Throughout this document, values are a machine-learned model's estimates of what the named functional would produce, not calculations or measurements. Some random noise has been added.

For the complex formed when an extra Pd atom between lattice sites joins a vacant site bordered by one Se in substitutional positions in silicon (remark: all defects neutral), surrogate HSE06 gives the interstitial trapping energy as about 3.9 eV.
Entry for a pair of adjacent defects in SiGe comprising Sn substituting for Si and Pd substituting for Ge: surrogate HSE06 neutral-pair binding energy = 0.3 eV.
Modelling the 1NN complex of substitutional vanadium on the Ge site with Mg substituting for Ge in SiGe with surrogate HSE06, one finds that the defect binding energy (pair and separate parts all uncharged, positive means bound) is about 1.8 eV.
Method: surrogate HSE06; property: binding energy of the added interstitial; structure: silicon containing the Na interstitial attached to a single SeV defect (remark: all defects neutral); value: 2.29 eV.
Modelling a pair of adjacent defects in silicon comprising one B atom in an interstitial position and Pt occupying one Si site with surrogate HSE06, one finds that the neutral-pair binding energy is 2.00 eV.
Method: surrogate HSE06; property: binding energy (energy released when two neutral defects form a neutral pair); structure: W on the Ge sublattice adjacent to interstitial Co in Ge; value: about 2.0 eV.
The total vacancy-dopant binding energy for a vacancy decorated with three Zn and one B on adjacent substitutional sites in germanium (remark: all defects neutral), according to surrogate HSE06, is about 2.8 eV.
The value we adopt for the surrogate HSE06 pairwise binding energy of the nearest-neighbour pair of a vacancy on the Si sublattice and Ta on the Si sublattice in Si (Fd-3m) (remark: all defects neutral) is 2.9 eV.
Estimated binding energy for Ta at an interstitial site adjacent to a single Li interstitial in SiGe (F-43m) (remark: all defects neutral) (surrogate HSE06): about 1.0 eV.
Surrogate HSE06 defect-pair binding energy (all species neutral, positive for attraction) for a defect pair in Si (Fd-3m) with Sn substituting for Si next to substitutional Mn: about 0.2 eV.
Turning to Fe at a site normally held by Ge directly beside Mn substituting for Ge in Ge, the surrogate HSE06 association energy (energy released on pairing, with all species neutral) amounts to about 1.4 eV.
Result for Ge (Fd-3m) containing Fe substituting for Ge and the Ta-on-Ge substitution as nearest neighbours, surrogate HSE06 level, binding energy (cost of moving the two defects far apart, all species neutral): 2.56 eV.
